ML estimates for known or invented materials (not calculations).

When the (0001) surface of KYSe2 (R-3m) is calculated with ML-r²SCAN+rVV10, the surface energy is 0.6 J/m^2. When the (111) surface of Ru2SbGa (Fm-3m) is calculated with ML-r²SCAN+rVV10, the surface energy is 1.6 J/m^2. We ran ML-r²SCAN+rVV10 on the (110) Cd2InBi5 surface (Cm) and found that its surface energy is 0.4 J/m^2. We ran ML-r²SCAN+rVV10 on the (1-10) Sr3ZnAg6O7 surface (P1) and found that its surface energy is 1.0 J/m^2.